Estimated by a model fitted to DFT

ML-HSE06 predicts that oxygen-site sulfur neighboring hafnium-site yttrium in monoclinic hafnium oxide (remark: shallow levels aren't counted) has an ε(2-/1-) − E$_{v}$ of 5.67 eV.
surrogate HSE06 gives nitrogen-site silicon neighboring interstitial cobalt in boron nitride (BN) [F$\bar{4}$3m] a binding energy E$_{b}$ (isolated defects minus complex) for (Si$_\text{N}$–Co$_\text{i}$)$^{0}$ from Si$_\text{N}^{1-}$ + Co$_\text{i}^{1+}$ of 1.67 eV.
estimated HSE06 gives Ag on C's site next to Re on C's site in 4H-SiC [P63mc] a binding energy E$_{b}$ (isolated defects minus complex) for n-type limit, E$_{F}$ = E$_{c}$ of 1.11 eV.
ML-estimated HSE06 gives nitrogen-site selenium neighboring aluminum-site tin in 2H-aluminum nitride a binding energy E$_{b}$ (isolated defects minus complex) for (Se$_\text{N}$–Sn$_\text{Al}$)$^{2+}$ from Se$_\text{N}^{1+}$ + Sn$_\text{Al}^{1+}$ of -0.71 eV.
estimated r2SCAN predicts that Y migration by the vacancy mechanism in GaP [F-43m] (zinc-blende, on Ga's site, paired with a vacancy of Ga, charge -3) has a migration barrier of 2.29 eV.
ML-r2SCAN gives Co$_\text{i}$ diffusion in monoclinic zirconia [P2$_{1}$/c] (q = +2) a migration barrier of 3.16 eV.
estimated HSE06 predicts that interstitial fluorine neighboring interstitial lithium in silicon-I has a binding energy E$_{b}$ (isolated defects minus complex) for (F$_\text{i}$–Li$_\text{i}$)$^{0}$ from F$_\text{i}^{1-}$ + Li$_\text{i}^{1+}$ of 0.89 eV.
ML-estimated r2SCAN gives S migration by the interstitial mechanism in Y2O3 [Ia-3] (bixbyite, charge 0) a migration barrier of 1.26 eV.
ML-estimated HSE06 gives interstitial copper neighboring interstitial vanadium in low quartz (silica) (remark: shallow levels aren't counted) an ε(0/1+) − E$_{v}$ of 4.91 eV.
ML-HSE06 gives aluminum-site niobium neighboring interstitial nitrogen in alpha-alumina (remark: shallow levels aren't counted) an ε(1+/2+) − E$_{v}$ of 1.83 eV.
ML-HSE06 predicts that Mg on Ga's site next to Y on Ga's site in zinc-blende GaAs [F-43m] has a binding energy E$_{b}$ (isolated defects minus complex) for (Mg$_\text{Ga}$–Y$_\text{Ga}$)$^{1-}$ from Mg$_\text{Ga}^{1-}$ + Y$_\text{Ga}^{0}$ of -0.01 eV.
ML-predicted HSE06 gives oxygen-site sulfur neighboring a titanium vacancy in anatase (titanium dioxide) (remark: shallow levels aren't counted) an ε(4-/2-) − E$_{v}$ of 2.93 eV.
ML-predicted HSE06 gives gallium-site silver neighboring gallium-site indium in monoclinic gallium oxide (remark: shallow levels aren't counted) an ε(1+/2+) − E$_{v}$ of 0.18 eV.
ML-estimated HSE06 predicts that oxygen-site arsenic neighboring tin-site indium in rutile tin dioxide has a binding energy E$_{b}$ (isolated defects minus complex) for (As$_\text{O}$–In$_\text{Sn}$)$^{4+}$ from As$_\text{O}^{5+}$ + In$_\text{Sn}^{1-}$ of 2.81 eV.
ML-predicted HSE06 gives tin-site niobium neighboring tin-site phosphorus in alpha-tin monoxide [P4/nmm] (remark: shallow levels aren't counted) an ε(0/2+) − E$_{v}$ of 0.23 eV.
ML-estimated HSE06 gives germanium-site titanium neighboring interstitial manganese in argutite (germanium dioxide) a binding energy E$_{b}$ (isolated defects minus complex) for neutral defects of 0.24 eV.
surrogate HSE06 gives zinc-site arsenic neighboring zinc-site germanium in wurtzite zinc oxide (remark: shallow levels aren't counted) an E$_{c}$ − ε(1+/2+) of 0.48 eV.
surrogate HSE06 gives Co$_\text{i}$ diffusion in wurtzite gallium nitride [P6$_{3}$mc] (q = +3) a migration barrier of 2.23 eV.
ML-estimated HSE06 gives arsenic-site fluorine neighboring arsenic-site fluorine in zinc-blende boron arsenide a binding energy E$_{b}$ (isolated defects minus complex) for (F$_\text{As}$–F$_\text{As}$)$^{2-}$ from F$_\text{As}^{1-}$ + F$_\text{As}^{1-}$ of 1.42 eV.